{"compound": "Ag2GeSiSe4", "space_group": "Pmn21, no. 31", "method": "ML-r2SCAN+rVV10", "electron effective mass [mₑ]": 0.5}